Machine-learning estimates, not calculations

- m-HfO2, selenium–barium complex (Se(O)–Ba(Hf)): ML-HSE (remark: shallow levels aren't counted) (0/2-) charge transition level above the VBM 2.6 eV